Estimates only: a machine-learned model predicted what each named method would give, and no value below is a calculation or measurement. Some random noise has been added.

Our surrogate HSE06 estimate of the binding energy (energy released when two neutral defects form a neutral pair) for one Zr atom in an interstitial position and an interstitial N atom side by side in Si (Fd-3m) is 2.2 eV.
Within surrogate HSE06, the pair stabilization energy (energy saved by combining two neutral defects into a neutral complex) for a defect pair in SiGe (F-43m) with the Cu_i defect next to the Sb_Ge substitutional defect comes to 0.3 eV.
The table lists the surrogate HSE06 pairing energy (isolated neutral defects minus neutral pair, positive if bound) for SiGe, ordered as zinc blende (the real alloy is random) with one Br atom in place of a host Si atom sitting right next to a single O interstitial as 0.9 eV.
The table lists the surrogate HSE06 pair binding strength (energy by which the neutral pair lies below its separate neutral constituents) for H at an interstitial site and Ta substituting for Si on neighbouring sites in SiGe as 1.8 eV.
Surrogate r2SCAN+rVV10 | Sc(0001) deposited over 1.2e15 atoms/cm² of B on B-ended aluminium diboride-type HfB2(0001) (remark: this method has passed no lab check, and failed one on pairs that react) | work of separation after relaxation | 4.45 J/m²
Surrogate HSE06 predicts the binding energy (separated minus paired, all defects neutral) for the first-neighbour pair formed by Nb occupying one Si site and a single Zr atom replacing Ge in SiGe (F-43m) to be 2.34 eV.
